Estimated by a model fitted to DFT

TiRe(111)/GaP(110) interface by ML-predicted r2SCAN+rVV10 (remark: this method failed a lab check: work of separation) -> work of separation per unit area 3.52 J/m²